Output of a DFT surrogate (not calculations):

Task: estimate the ML-r2SCAN, quasi-harmonic to first order result for Ti2TaC3 [Immm].
Answer: mean linear thermal expansion coefficient at 300 K from r2SCAN 5.8 ppm/K